Predictions of a model fitted to DFT for real and hypothetical materials (not calculations):

With ML-r2SCAN meta-GGA, we obtain for the (100) surface of B28C3 (space group No. 1) (from the bulk band edges) an IP of 5.53 eV.
Calculations on the (111) surface of Sr6Mg7H26 (space group C2/m) (from the bulk band edges) with ML-HSE06 hybrid DFT yield an IP of 5.29 eV.
With ML-HSE06 hybrid DFT, we obtain for the (105) surface of calcium dioxide (CaO2) (space group No. 139) (from the bulk band edges) an IP of 5.59 eV.
With ML-HSE06 hybrid DFT, we obtain for the (100) surface of Mg2BeTe3 (space group Cmc21) (from the bulk band edges) an IP of 6.20 eV.
With ML-HSE06 hybrid DFT, we obtain for the (110) surface of Ba2WO2N2 (space group No. 14) (from the bulk band edges) an IP of 4.71 eV.
Calculations on the (100) surface of Sc3AlP4 (space group No. 215) (from the bulk band edges) with ML-HSE06 hybrid DFT yield an IP of 5.47 eV.
With ML-r2SCAN+rVV10, we obtain for the (011) surface of SO2 (space group P212121) (from the bulk band edges) an IP of 8.11 eV.
Calculations on the (11-20) surface of SrGaAsO (space group No. 186) (from the bulk band edges) with ML-r2SCAN meta-GGA yield an IP of 4.26 eV.
With ML-HSE06 hybrid DFT, we obtain for the (20-1) surface of CsNaHfSeS2 (space group No. 12) (from the bulk band edges) an IP of 4.27 eV.
Calculations on the (01-12) surface of LiAcS2 (space group R-3m) (from the bulk band edges) with ML-HSE06 hybrid DFT yield an IP of 5.59 eV.
With ML-HSE06 hybrid DFT, we obtain for the (112) surface of Ca3ZnO4 (space group P4/mmm) (from the bulk band edges) an IP of 4.83 eV.
Calculations on the (102) surface of Mg4Zn2Si6As9P3 (space group Cm) (from the bulk band edges) with ML-r2SCAN meta-GGA yield an IP of 5.32 eV.
Calculations on the (102) surface of LaMnAsO (space group No. 129) (from the bulk band edges) with ML-r2SCAN meta-GGA yield an IP of 3.76 eV.
With ML-r2SCAN+rVV10, we obtain for the (110) surface of Tl4TeBr2 (space group No. 122) (from the bulk band edges) an IP of 4.80 eV.
Calculations on the (-311) surface of Sc7WB24O48 (space group No. 1) (from the bulk band edges) with ML-r2SCAN meta-GGA yield an IP of 5.04 eV.
With ML-HSE06 hybrid DFT, we obtain for the (021) surface of NaLi2Pr2YO6 (space group No. 5) (from the bulk band edges) (remark: 4f levels left out) an IP of 5.56 eV.
With ML-r2SCAN meta-GGA, we obtain for the (201) surface of NiVTcO7 (space group No. 198) (from the bulk band edges) an IP of 8.47 eV.
With ML-r2SCAN meta-GGA, we obtain for the (001) surface of Ca9Ga3CoSb3H2N3 (space group No. 23) (from the bulk band edges) an IP of 2.86 eV.
With ML-HSE06 hybrid DFT, we obtain for the (10-12) surface of Sr3ZnO4 (space group No. 186) (from the bulk band edges) an IP of 4.11 eV.
With ML-r2SCAN+U, we obtain for the (001) surface of NiFeO(PO4) (space group No. 62) (from the bulk band edges) an IP of 6.82 eV.
Calculations on the (010) surface of titanium(IV) oxyhydroxide (TiO(OH)2) (space group No. 14) (from the bulk band edges) with ML-r2SCAN meta-GGA yield an IP of 7.08 eV.
With ML-r2SCAN meta-GGA, we obtain for the (210) surface of BaMgO2 (space group No. 62) (from the bulk band edges) an IP of 4.53 eV.
Calculations on the (001) surface of Ca(NH3)(BH4)2 (space group No. 62) (from the bulk band edges) with ML-HSE06 hybrid DFT yield an IP of 8.01 eV.
Calculations on the (103) surface of BaPdO3 (space group No. 2) (from the bulk band edges) with ML-HSE06 hybrid DFT yield an IP of 6.17 eV.
With ML-r2SCAN meta-GGA, we obtain for the (110) surface of LaTaSeN2 (space group Fmmm) (from the bulk band edges) an IP of 5.24 eV.
Calculations on the (201) surface of ScS2 (space group No. 12) (from the bulk band edges) with ML-r2SCAN meta-GGA yield an IP of 6.07 eV.
Calculations on the (011) surface of Rb2AgTaS4 (space group No. 70) (from the bulk band edges) with ML-r2SCAN+rVV10 yield an IP of 4.52 eV.
With ML-HSE06 hybrid DFT, we obtain for the (110) surface of Sn2ClF3 (space group No. 198) (from the bulk band edges) an IP of 6.76 eV.
With ML-HSE06 hybrid DFT, we obtain for the (100) surface of zinc bisulfate (Zn(HSO4)2) (space group No. 14) (from the bulk band edges) an IP of 9.80 eV.
With ML-r2SCAN+rVV10, we obtain for the (001) surface of Y3GaS6 (space group P21/m) (from the bulk band edges) an IP of 6.03 eV.
With ML-r2SCAN meta-GGA, we obtain for the (211) surface of Zn2W(CN)8 (space group No. 140) (from the bulk band edges) an IP of 5.89 eV.
With ML-r2SCAN meta-GGA, we obtain for the (010) surface of Ba2DyCu5S6 (space group C2/m) (from the bulk band edges) (remark: 4f levels left out) an IP of 3.95 eV.